Estimated by a model fitted to DFT

## zinc-blende GaAs in F-43m, Cl on As's site next to a vacancy of As
estimated DFT-HSE06 results
complex binding energy (positive = bound) for neutral defects: 1.4 eV

## diamond-cubic Ge in Fd-3m, interstitial C next to interstitial K
surrogate DFT-HSE06 results
complex binding energy (positive = bound) for C_i^{-} + K_i^{+} ⇌ (C_i-K_i)^{0}: 0.85 eV

## c-silicon, Cr_i–Cr_Si pair
ML-estimated DFT-HSE06 results
complex binding energy (positive = bound) for Cr_Si^{0} + Cr_i^{+} ⇌ (Cr_Si-Cr_i)^{+}: 0.77 eV

## 3C-SiC in F-43m, B on Si's site next to Ge on Si's site
surrogate DFT-HSE06 results
complex binding energy (positive = bound) for B_Si^{-} + Ge_Si^{0} ⇌ (B_Si-Ge_Si)^{-}: 0 eV

## 2H-WS2 in P63/mmc, Lu on W's site next to interstitial C
ML-DFT-HSE06 results
complex binding energy (positive = bound) for n-type limit, EF = Ec: 0.39 eV

## alpha-quartz SiO2 in P3221, C on Si's site next to interstitial Si
ML-DFT-HSE06 results
complex binding energy (positive = bound) for C_Si^{0} + Si_i^{2+} ⇌ (C_Si-Si_i)^{2+}: 2.36 eV

## alpha-SnO in P4/nmm, Si on Sn's site next to a vacancy of Sn
ML-estimated DFT-HSE06 results
complex binding energy (positive = bound) for neutral defects: 0.5 eV

## wurtzite aluminum nitride in #186, Mn_i–B_Al pair
ML-predicted DFT-HSE06 results
complex binding energy (positive = bound) for n-type limit, EF = Ec: 1.28 eV

## monoclinic HfO2 in P21/c, Ca on Hf's site next to interstitial N
estimated DFT-HSE06 results
complex binding energy (positive = bound) for Ca_Hf^{2-} + N_i^{3-} ⇌ (Ca_Hf-N_i)^{5-}: -0.92 eV

## ordered Hf0.5Zr0.5O2 in #7, Cr_i–Ti_Hf pair, ordered alloy structure
ML-DFT-HSE06 results
complex binding energy (positive = bound) for Ti_Hf^{0} + Cr_i^{+} ⇌ (Ti_Hf-Cr_i)^{+}: 0.57 eV

## hexagonal lanthanum oxide in #164, Si_La–Si_La pair
ML-estimated DFT-HSE06 results
complex binding energy (positive = bound) for EF = Ev + Eg/2: 0.33 eV

## 2H-molybdenum disulfide in #194, Li_i–Ta_Mo pair
ML-predicted DFT-HSE06 results
complex binding energy (positive = bound) for neutral defects: 1.81 eV

## beta-Ga2O3 in C2/m, Ag on Ga's site next to N on O's site
surrogate DFT-HSE06 results
complex binding energy (positive = bound) for Ag_Ga^{0} + N_O^{+} ⇌ (Ag_Ga-N_O)^{+}: 2.05 eV

## carbon (C) in #227, H_i–Cu_i pair
ML-estimated DFT-HSE06 results
complex binding energy (positive = bound) for Cu_i^{0} + H_i^{0} ⇌ (Cu_i-H_i)^{0}: 2.52 eV

## cubic yttrium oxide, Ge_Y–Ba_Y pair
ML-estimated DFT-HSE06 results
complex binding energy (positive = bound) for Ba_Y^{0} + Ge_Y^{+} ⇌ (Ba_Y-Ge_Y)^{+}: 0.82 eV

## wurtzite gallium nitride in #186, Mo_Ga–B_Ga pair
ML-estimated DFT-HSE06 results
complex binding energy (positive = bound) for B_Ga^{0} + Mo_Ga^{2+} ⇌ (B_Ga-Mo_Ga)^{2+}: 0.25 eV

## alpha-alumina in #167, Sr_Al–I_O pair
surrogate DFT-HSE06 results
complex binding energy (positive = bound) for n-type limit, EF = Ec: 0.64 eV

## sinoite (disilicon dinitride oxide), Ti_Si–N_Si pair
ML-predicted DFT-HSE06 results
complex binding energy (positive = bound) for N_Si^{3-} + Ti_Si^{-} ⇌ (N_Si-Ti_Si)^{4-}: -0.79 eV

## boron nitride (BN) in #216, Nb_B–C_B pair
ML-estimated DFT-HSE06 results
complex binding energy (positive = bound) for p-type limit, EF = Ev: -1.22 eV

## monoclinic ZrO2 in P21/c, Sb on Zr's site next to interstitial Cu
ML-estimated DFT-HSE06 results
complex binding energy (positive = bound) for Sb_Zr^{+} + Cu_i^{2+} ⇌ (Sb_Zr-Cu_i)^{3+}: -0.3 eV

## rhombohedral lanthanum aluminate in #167, Co_i–Va_La pair
ML-estimated DFT-HSE06 results
complex binding energy (positive = bound) for Va_La^{3-} + Co_i^{2+} ⇌ (Va_La-Co_i)^{-}: 2.69 eV

## sphalerite (zinc sulfide), Lu_Zn–Ag_Zn pair
surrogate DFT-HSE06 results
complex binding energy (positive = bound) for Ag_Zn^{0} + Lu_Zn^{+} ⇌ (Ag_Zn-Lu_Zn)^{+}: 0.17 eV

## β-silicon nitride, Y_Si–C_N pair
ML-estimated DFT-HSE06 results
complex binding energy (positive = bound) for C_N^{-} + Y_Si^{-} ⇌ (C_N-Y_Si)^{2-}: -1.26 eV

## cubic scandium oxide in #206, Te_O–F_O pair
estimated DFT-HSE06 results
complex binding energy (positive = bound) for F_O^{+} + Te_O^{0} ⇌ (F_O-Te_O)^{+}: 0.45 eV

## zinc-blende CdTe in F-43m, I on Te's site next to Sc on Cd's site
estimated DFT-HSE06 results
complex binding energy (positive = bound) for neutral defects: -0.07 eV

## wurtzite zinc oxide in #186, Ta_Zn–Li_Zn pair
ML-DFT-HSE06 results
complex binding energy (positive = bound) for neutral defects: 3.14 eV

## hafnon (hafnium silicate), Va_Hf–Sb_Si pair
ML-estimated DFT-HSE06 results
complex binding energy (positive = bound) for Sb_Si^{+} + Va_Hf^{4-} ⇌ (Sb_Si-Va_Hf)^{3-}: 2.06 eV